Machine-learning estimates for real and hypothetical materials

ML-hybrid DFT (HSE06) predicts that LiSr4BiTe3 (Pmmn) has an estimated band gap E_g of 1.61 eV.
ML-DFT (r2SCAN) gives the (1 0 1) facet of Ta2W (Pnma) a specific surface energy of 3.13 J m-2.
ML-r2SCAN with HSE06 band edges gives ScCu2Ga on a GaAs(110) substrate (remark: this method failed a lab check) a Schottky barrier to the conduction band of 0.37 eV.
ML-HSE06 on a learned potential's paths gives oxygen diffusing interstitially in Sr2HfO4 (P42/ncm) (ion charge: -2, path: the easiest) an E_mig of 0.87 eV.
ML-hybrid DFT (HSE06) gives ZnFeBi11W11O40 (C2/m) an ε_∞ of 7.51.
ML-HSE06 on a learned potential's paths predicts that oxygen vacancy (Vac_O) diffusion in Sr2ZrTiO6 (Fm-3m) (ion charge: -2, path: the easiest) has an E_mig of 0.54 eV.
ML-DFT (r2SCAN) gives Ta-doped W at 450 K a grain-boundary segregation free energy ΔG_seg of -0.25 eV.
ML-DFT (r2SCAN) gives the (Co_U + U_Co) defect complex in CoUTe3 (Pnma) (charge: 0) a formation energy of a pair of neighbouring anti-site defects of 2.36 eV.
ML-DFT (r2SCAN) gives Mg7Zn7Ge2Rh8 (P-3m1) a ρ(300 K) of 18.5 μΩ cm.
ML-DFT (r2SCAN) predicts that glassy (ZnO)0.765(Bi2O3)0.235 (remark: a learned potential made the glass) has a static dielectric constant ε_0 of 18.7.
ML-hybrid DFT (HSE06) gives NaMnW2O8 (P-1) an estimated band gap E_g of 3.01 eV.
ML-BEEF-vdW, on RPBE's structures gives the (1 1 0) facet of NaHf2O4 (C2/c) a ΔE_ads of S* (DFT, BEEF-vdW) of -2.50 eV.
ML-hybrid DFT (HSE06) predicts that Cl_O in high-BaSi2O5 (remark: further charges may be stable) has an acceptor ionization energy (0/−) of 5.16 eV.
ML-DFT (r2SCAN) predicts that the (1 1 -1) facet of Ge5Se4S (Cc) has an ionisation energy of 5.01 eV.
ML-r2SCAN+U+rVV10 predicts that LaBiMn2O6 (Pmc21) has a shear modulus of 68 GPa.
ML-r2SCAN with HSE06 band edges predicts that H_i in Zn2V2O7 (C2/c) (remark: further charges may be stable) has a transition level ε(+/0) measured from the VBM of 2.70 eV.
ML-DFT (r2SCAN) predicts that Fe2BTe (I41/amd) has a compression modulus of 47.0 GPa.
ML-r2SCAN+rVV10 gives amorphous Ti45Nb35W20 oxide (remark: a learned potential made the glass) a modulus of elasticity in tension of 72 GPa.
ML-hybrid DFT (HSE06) predicts that SrV10O15 (Cmce) has an ε_s of 22.3.
ML-r2SCAN+rVV10 with HSE06 band edges gives the Re(10-10)/ML ZrS2 junction (remark: this method failed a lab check) a Schottky barrier to the conduction band of 0.69 eV.
ML-r2SCAN+rVV10 predicts that NaTlCl6 (R-3m) has an estimated band gap E_g of 1.49 eV.
ML-DFT (r2SCAN) predicts that Pb3CrO6 (Cmc21) has an estimated band gap E_g of 1.70 eV.
ML-HSE06 + SOC predicts that Li2SnSe3 (Imm2) has an electron effective mass m* of 0.262 m0.
ML-DFT (r2SCAN) gives the (10-12) facet of Hf9Te2Pb12SeO39 (P3121) a specific surface energy of 0.96 J m-2.